Rough figures, taken from calculations and perturbed at random

Q: What does approximate r2SCAN give for interstitial Zn carrying total charge +2 in WS2 [P63/mmc] (bulk 2H)?
A: The energy barrier for diffusion (excluding formation) (within the (0 0 1) plane) is 0.31 eV.